ML estimates for known or invented materials (not simulated directly):

Crystal & Space group & Functional & Predicted energy gap [eV] \\
\hline
tetragonal PdHf$_{2}$Te$_{2}$ (palladium hafnium telluride) & I4/mmm & ML-r²SCAN & 0.0 \\
orthorhombic Ru-Pd-In compound Ru$_{5}$PdIn$_{6}$ & Pmmn & ML-r2SCAN+rVV10 & 0.0 \\
monoclinic Sr-Bi compound SrBi$_{2}$ & P2$_{1}$/m & ML-r2SCAN+rVV10 & 0.0 \\
monoclinic CeCoSb (cerium cobalt antimonide) & P2$_{1}$/c & ML-r2SCAN+rVV10 & 0.0 \\
cubic Zn-Pt compound ZnPt$_{7}$ & Fm$\bar{3}$m & ML-r²SCAN & 0.0 \\
tetragonal Ga$_{5}$SiPd$_{8}$ & P4/mmm & ML-r²SCAN & 0.0 \\
monoclinic Ba$_{4}$Hf$_{2}$TaAgIr$_{4}$ & C2/c & ML-r2SCAN+rVV10 & 0.0 \\
hexagonal Y-Ta-Pd compound YTaPd$_{6}$ & P6/mmm & ML-r²SCAN & 0.0 \\